Calculated results with some random noise added

At the approximate HSE level, a Ti–S defect pair (Ti_Hf–S_O) in monoclinic hafnia shows a transition level below conduction band (0/-1) of 1.91 eV.

At the approximate HSE level, a Ti–Ge defect pair (Ti_Al–Ge_Al) in α-aluminum oxide (remark: some electrons of Ge_Al–Ti_Al(-3) may be the host's own) shows a binding energy (positive if they attract) (Ge_Al(-2) + Ti_Al(-1) → Ge_Al–Ti_Al(-3)) of -0.66 eV.

According to approximate HSE, Al on Si's site next to C on Si's site in 4H-SiC in P63mc has a binding energy (positive if they attract) (Fermi level at mid-gap) of 0.02 eV.

At the approximate HSE level, a Ti–Ge defect pair (Ti_Si–Ge_Si) in beta-silicon nitride (remark: Ge_Si–Ti_Si(-3) has rearranged away from the named sites; some electrons of Ge_Si–Ti_Si(-3) may be the host's own) shows a transition level above valence band (-1/-3) of 5.36 eV.

According to approximate HSE, Cu on Zn's site in wurtzite ZnO in P63mc (remark: at or just beyond a band edge in HSE06) has a transition level below conduction band (0/-1) of -0.6 eV.

According to approximate r²SCAN, migration of the S interstitial in Y₃Al₅O₁₂ (YAG) in Ia3̄d (garnet, q = +2) has a migration barrier (in all three dimensions) of 1.33 eV.

At the approximate HSE level, a vacancy–Cl defect pair (V_Zn–Cl_S) in zinc blende ZnS in F4̄3m (remark: the host may rearrange around Cl_S–v_Zn(+1)) shows a transition level below conduction band (+1/-1) of 2.58 eV.

According to approximate r²SCAN, diffusion of the Hf_Ga-V_Ga complex in GaSb (gallium antimonide) in F4̄3m (zinc-blende, q = -2) (remark: At the lowest form or the saddle a carrier is only weakly bound, and spreads over much of the supercell) has a migration barrier (in all three dimensions) of 1.73 eV.

According to approximate HSE, a Nb–Cl defect pair (Nb_Zr–Cl_O) in monoclinic zirconium dioxide in P2₁/c (remark: the host may rearrange around Cl_O(+3)) has a binding energy (positive if they attract) (Cl_O(+3) + Nb_Zr(+1) → Cl_O–Nb_Zr(+4)) of -0.4 eV.

According to approximate HSE, a Si–O defect pair (Si_Al–O_As) in B3 aluminum arsenide has a binding energy (positive if they attract) (Fermi level at the conduction band's bottom) of 1.47 eV.

According to approximate HSE, diffusion of the O_F-V_F complex in YF₃ (yttrium fluoride) in Pnma (orthorhombic, q = 0) has a migration barrier (in all three dimensions) of 0.66 eV.

At the approximate HSE level, a F–F defect pair (Fᵢ–Fᵢ) in diamond cubic silicon shows a transition level above valence band (+2/0) of -0.29 eV.

According to approximate HSE, a Si–Si defect pair (Si_B–Si_B) in h-boron nitride has a binding energy (positive if they attract) (Si_B(+1) + Si_B(+1) → Si_B–Si_B(+2)) of -0.59 eV.

At the approximate HSE level, Ge migration by the interstitial mechanism in LaAlO3 in R-3c (rhombohedral, charge 0) (remark: r2SCAN's barrier changed by -0.39 eV from the smaller supercell to the larger, so it may not be converged in the cell's size) shows a migration barrier (in all three dimensions) of 1.71 eV.

According to approximate HSE, N on O's site next to N on O's site in HfZrO4 in Pc (an ordered alloy) has a transition level above valence band (+3/+2) of 2.04 eV.

According to approximate HSE, a Hf–Hf defect pair (Hf_Al–Hf_Al) in wurtzite aluminum nitride has a transition level below conduction band (0/-1) of 0.9 eV.

According to approximate HSE, a La–La defect pair (La_Hf–La_Hf) in HfSiO₄ (hafnium silicate) in I4₁/amd has a binding energy (positive if they attract) (La_Hf(0) + La_Hf(0) → La_Hf–La_Hf(0)) of -0.12 eV.

At the approximate HSE level, a vacancy–Ge defect pair (V_Ga–Ge_Ga) in hexagonal gallium nitride shows a binding energy (positive if they attract) (Ge_Ga(+1) + v_Ga(-2) → Ge_Ga–v_Ga(-1)) of 1.07 eV.

At the approximate HSE level, In on Sn's site next to N on O's site in rutile SnO2 in P42/mnm (remark: at or just beyond a band edge in HSE06) shows a transition level above valence band (-1/-2) of 3.56 eV.

According to approximate HSE, a vacancy–Sn defect pair (V_O–Sn_Ga) in β-gallium(III) oxide (remark: Sn_Ga–v_O(+3) has rearranged away from the named sites) has a transition level below conduction band (+3/+1) of 2.11 eV.

At the approximate r²SCAN level, migration of the Zr interstitial in SnO (tin monoxide) in P4/nmm (tetragonal, q = +2) (remark: In r2SCAN a form with the displaced host atom further from the guest, or the host further rearranged, lies up to 0.6 eV below the lowest compact form; The lowest form's or the saddle's largest moves, in the smaller cell and then in HSE06, add up to over 0.8 Å, so HSE06's value is less sure) shows a migration barrier (within the (0 0 1) plane) of 1.82 eV.

At the approximate HSE level, a vacancy of Zn next to interstitial H in zinc-blende ZnSe in F-43m (remark: the host may rearrange around v_Zn–H_i(+1); the host may rearrange around v_Zn(+1)) shows a binding energy (positive if they attract) (Fermi level at the valence band's top) of 1.13 eV.

According to approximate HSE, an O–Zr defect pair (Oᵢ–Zr_Si) in low quartz (silica) has a transition level above valence band (+1/0) of 1.9 eV.

According to approximate HSE, Hf on In's site next to Hf on In's site in InGaZnO4 in P2/m (an ordered alloy) has a binding energy (positive if they attract) (between neutral defects) of 0.31 eV.